Estimated by a model fitted to DFT

Crystal  System  Method  Result
GaN  Vac_Ga-mediated K_Ga diffusion, -5 charge state  ML-estimated r2SCAN meta-GGA  migration barrier 2.44 eV
monoclinic HfO2  (Ba_Hf + O_i) complex  ML-estimated HSE06 hybrid DFT  complex binding energy (neutral pair from neutral constituents, energy released on pairing) 1.6 eV